Approximate values from a learned model for materials that may not exist (not calculations).

| Compound | Symmetry | Case | Theory | Phonon thermal conductivity (κph) [W/(m·K)] |
|---|---|---|---|---|
| Zr(SeO3)2 | P21/c | at 300 K | ML-DFT-r2SCAN | 1.02 |
| La3Au3Sb4 | I-43d | at 300 K | ML-r2SCAN+rVV10 | 1.67 |